Values estimated by a neural network for known or invented materials (not simulated directly)

Calculations on ScNbO4 (Pnc2) with ML-r2SCAN+U yield a shear modulus of 73 GPa.
With ML-PBEsol + SOC, we obtain for VAs2 (C2/m) a resistivity at 300 K of 55 μΩ cm.